Machine-learning estimates for materials that may not exist (not first-principles results).

Task: estimate the ML-r2SCAN+rVV10 result for a stack of two LuTe3 monolayers (remark: this method failed a lab check).
Answer: separation work 0.391 J/m2